Surrogate-model predictions

1. Co(110) (Fm-3m)/CaMgC2O6(10-11) (R-3) stack: ML-estimated r2SCAN+rVV10 (remark: this method failed a lab check: work of separation) work of separation 0.6 J/m^2
2. Pd3Sn(100) (Pm-3m)/BaSnO3(110) (Pm-3m) stack: ML-estimated r2SCAN+rVV10 (remark: this method failed a lab check: work of separation) work of separation 1.5 J/m^2
3. Ta2B(101) (I4/mcm)/La2O2S(01-11) (P-3m1) stack: ML-estimated r2SCAN+rVV10 (remark: this method failed a lab check: work of separation) work of separation 2 J/m^2
4. Pm-3n V3Sb(110) on Im-3m Ta(100): ML-estimated r2SCAN+rVV10 work of separation 5 J/m^2
5. R32 Ni3S2(10-11) on Fm-3m Rb2SnCl6(110): ML-estimated r2SCAN+rVV10 (remark: this method failed a lab check: work of separation) work of separation 0.3 J/m^2
6. MoB2(10-11) (R-3m)/Ni2Ge(100) (Pnma) stack: ML-estimated r2SCAN+rVV10 work of separation 3.9 J/m^2
7. Imm2 Cu2SnTe3(121) on P63/mmc Be(10-10): ML-estimated r2SCAN+rVV10 work of separation 1 J/m^2
8. HfB2(10-11) (P6/mmm)/YF3(010) (Pnma) stack: ML-estimated r2SCAN+rVV10 (remark: this method failed a lab check: work of separation) work of separation 1 J/m^2
9. LaNi2(111) (Fd-3m)/Ni(100) (Fm-3m) stack: ML-estimated r2SCAN+rVV10 work of separation 3.3 J/m^2
10. PdGa(100) (P213)/MgCu2(100) (Fd-3m) stack: ML-estimated r2SCAN+rVV10 work of separation 2.8 J/m^2
11. film of Ni(111) on B-terminated VB2(0001) (aluminium diboride type): ML-estimated r2SCAN+rVV10 (remark: this method has passed no lab check, and failed one on pairs that react) work of separation 4.9 J/m^2
12. Ba3SnO(100) (Pm-3m)/CoS2(100) (Pa-3) stack: ML-estimated r2SCAN+rVV10 work of separation 2 J/m^2